Surrogate-model predictions

Pm-3m FeCo(110) on P63/mmc MnSb(10-10) by surrogate r2SCAN+rVV10 => work of separation 2.9 J/m²
CuAu3(110) on Ag(100) by surrogate r2SCAN+rVV10 => work of separation 2.5 J/m²
La(001) on Al2O3(0001) (corundum structure) by surrogate r2SCAN+rVV10 (remark: this method failed a lab check: a work of adhesion's change between two substrates) => work of separation 1.8 J/m²
P63/mcm Y5Ge3(0001) on Im-3m Ta(111) by surrogate r2SCAN+rVV10 => work of separation 3.7 J/m²
LuMg(111) on Nb(100) by surrogate r2SCAN+rVV10 => work of separation 2.9 J/m²
Y2O3(110) on cubic ZnS(110) by surrogate r2SCAN+rVV10 => work of separation 1.4 J/m²
YGe3(010) on LiTa3O8(110) by surrogate r2SCAN+rVV10 (remark: this method failed a lab check: work of separation) => work of separation 1.6 J/m²
Fe(110)/KCl(001) stack by surrogate r2SCAN+rVV10 (remark: this method failed a lab check: a work of adhesion's change between two substrates) => work of separation 0.4 J/m²
CaGeN2(001) on TmN(100) by surrogate r2SCAN+rVV10 => work of separation 1.5 J/m²
LaPd3(100) on CaWO4(001) by surrogate r2SCAN+rVV10 (remark: this method failed a lab check: work of separation) => work of separation 0.8 J/m²
LaCuOS(001) on SiS2(010) by surrogate r2SCAN+rVV10 => work of separation 0.6 J/m²
Pm-3m FeCo(110) on I-42d ZnSiAs2(101) by surrogate r2SCAN+rVV10 (remark: this method failed a lab check: work of separation) => work of separation 2 J/m²
Ti2AlC(0001) on Mo2B(101) by surrogate r2SCAN+rVV10 => work of separation 4.8 J/m²
Al3Sc(111)/NiSi2(111) stack by surrogate r2SCAN+rVV10 (remark: this method has passed no lab check, and failed one on pairs that react) => work of separation 2.2 J/m²
ilmenite-type CaSnO3(0001) on Hf2N2S(0001) by surrogate r2SCAN+rVV10 => work of separation 0.5 J/m²
AgScO2(01-12) on ZnSnSb2(100) by surrogate r2SCAN+rVV10 => work of separation 0.4 J/m²